amorphous Hf70Co30 | ML-r2SCAN (remark: a learned potential made the glass) | mass density ρ_m 13.22 g cm⁻³
a-Sn0.14As0.11Se0.75 | ML-r²SCAN+rVV10 (remark: a learned potential made the glass) | mass density ρ_m 4.57 g cm⁻³
amorphous Ga48In30Sn22 oxide | ML-r²SCAN+rVV10 (remark: a learned potential made the glass) | mass density ρ_m 6.14 g cm⁻³
Co0.43Zn0.4Al0.17 metallic glass | ML-r2SCAN (remark: a learned potential made the glass) | mass density ρ_m 7.24 g cm⁻³
a-Sn0.86Bi0.14O1.93 | ML-r²SCAN+rVV10 (remark: a learned potential made the glass) | mass density ρ_m 6.82 g cm⁻³
a-Hf0.82Zr0.11Ba0.07O1.93 | ML-r²SCAN+rVV10 (remark: a learned potential made the glass) | mass density ρ_m 8.65 g cm⁻³
a-Sn0.15Ge0.26Te0.24Se0.35 | ML-r²SCAN+rVV10 (remark: a learned potential made the glass) | mass density ρ_m 5.21 g cm⁻³
amorphous Te46Sb22Se32 | ML-r²SCAN+rVV10 (remark: a learned potential made the glass) | mass density ρ_m 5.52 g cm⁻³
a-Si0.79B0.16Sc0.05O1.9 | ML-r²SCAN+rVV10 (remark: a learned potential made the glass) | mass density ρ_m 2.20 g cm⁻³
Ta0.77Ir0.16Si0.07 metallic glass | ML-r2SCAN (remark: a learned potential made the glass) | mass density ρ_m 16.01 g cm⁻³
a-Ga0.3Ge0.14Te0.46Se0.1 | ML-r²SCAN+rVV10 (remark: a learned potential made the glass) | mass density ρ_m 5.26 g cm⁻³
Mg0.77Pt0.11Co0.09B0.03 metallic glass | ML-r2SCAN (remark: a learned potential made the glass) | mass density ρ_m 3.53 g cm⁻³
amorphous aluminum silicon titanium oxynitride (Si/(Al+Si+Ti) = 0.3, Ti/(Al+Si+Ti) = 0.22, N/(N+O) = 0.2) | ML-r²SCAN+rVV10 (remark: a learned potential made the glass) | mass density ρ_m 3.15 g cm⁻³
amorphous P26Se52Ge22 | ML-r²SCAN+rVV10 (remark: a learned potential made the glass) | mass density ρ_m 3.87 g cm⁻³
amorphous silicon aluminum oxynitride (Al/(Si+Al) = 0.26, N/(N+O) = 0.44) | ML-r²SCAN+rVV10 (remark: a learned potential made the glass) | mass density ρ_m 2.82 g cm⁻³
a-Ba0.05As0.25Sb0.7 | ML-r²SCAN+rVV10 (remark: a learned potential made the glass) | mass density ρ_m 5.92 g cm⁻³
amorphous W19Ni35P21B25 | ML-r2SCAN (remark: a learned potential made the glass) | mass density ρ_m 9.45 g cm⁻³
amorphous Zr40Ni23Cu17Mg20 | ML-r2SCAN (remark: a learned potential made the glass) | mass density ρ_m 6.21 g cm⁻³
amorphous Sb27Ge9Te64 | ML-r²SCAN+rVV10 (remark: a learned potential made the glass) | mass density ρ_m 5.77 g cm⁻³
amorphous Bi50Mo42Ti8 oxide | ML-r²SCAN+rVV10 (remark: a learned potential made the glass) | mass density ρ_m 6.87 g cm⁻³
a-Ge0.04As0.3Sb0.23S0.43 | ML-r²SCAN+rVV10 (remark: a learned potential made the glass) | mass density ρ_m 4.07 g cm⁻³
amorphous Hf54B31Nb11Mo4 oxide | ML-r²SCAN+rVV10 (remark: a learned potential made the glass) | mass density ρ_m 6.67 g cm⁻³
a-Hf0.64Lu0.22Bi0.14O1.82 | ML-r²SCAN+rVV10 (remark: a learned potential made the glass) | mass density ρ_m 9.35 g cm⁻³
a-Ge0.08Si0.27Te0.32Se0.33 | ML-r²SCAN+rVV10 (remark: a learned potential made the glass) | mass density ρ_m 4.03 g cm⁻³